Surrogate-model predictions

Compound; Theory; Remark; Result
monoclinic Pd7Se2(001) covered by hexagonal Zr5Si3(10-10); ML-estimated r²SCAN+rVV10; -; work of interfacial separation 4.05 J/m2
orthorhombic LiC(101) covered by cubic Ca(100); ML-estimated r²SCAN+rVV10; this method failed a lab check: work of separation; work of interfacial separation 0.97 J/m2
I41md NbAs(103) on P63/mmc NiSb(0001); ML-estimated r²SCAN+rVV10; -; work of interfacial separation 2.81 J/m2
orthorhombic Ca3GeO(011) covered by cubic PtAl(111); ML-estimated r²SCAN+rVV10; this method failed a lab check: work of separation; work of interfacial separation 2.86 J/m2
P63/mmc C(0001) on Pm-3m TiIr3(111); ML-estimated r²SCAN+rVV10; -; work of interfacial separation 0.79 J/m2
P4/mmm CoPt(001) on Pn-3m SiC2N4(100); ML-estimated r²SCAN+rVV10; this method failed a lab check: work of separation; work of interfacial separation 1.05 J/m2
bcc V(100) covered by hexagonal Ho(0001); ML-estimated r²SCAN+rVV10; -; work of interfacial separation 3.25 J/m2
Al3Sc(111) on Mo2N(001) (anti-anatase structure); ML-estimated r²SCAN+rVV10; this method has passed no lab check, and failed one on pairs that react; work of separation (WoS) 3.06 J/m2
trigonal ZrS2(0001) covered by rhombohedral AlF3(0001); ML-estimated r²SCAN+rVV10; -; work of interfacial separation 0.15 J/m2
P63/mmc Nd(0001) on P-3m1 BaMg2P2(0001); ML-estimated r²SCAN+rVV10; this method failed a lab check: work of separation; work of interfacial separation 1.37 J/m2
hexagonal NaO(10-10) covered by cubic InAs(110); ML-estimated r²SCAN+rVV10; -; work of interfacial separation 1.15 J/m2
AlB2-type YbSi2(10-11) covered by tetragonal WSi2(110); ML-estimated r²SCAN+rVV10; -; work of interfacial separation 2.25 J/m2
NaCl-type HoN(100) covered by monoclinic HfZrO4(001) [ferroelectric hafnia (100)]; ML-estimated r²SCAN+rVV10; -; work of interfacial separation 1.68 J/m2
SiC(110) (F-43m) covered by cubic Cu3NbS4(110); ML-estimated r²SCAN+rVV10; -; work of interfacial separation 1.44 J/m2
cubic ZrMo2(110) covered by hexagonal Ti2GaC(10-10); ML-estimated r²SCAN+rVV10; -; work of interfacial separation 3.41 J/m2
cubic KMgF3(110) covered by body-centered tetragonal In(001); ML-estimated r²SCAN+rVV10; this method failed a lab check: work of separation; work of interfacial separation 0.32 J/m2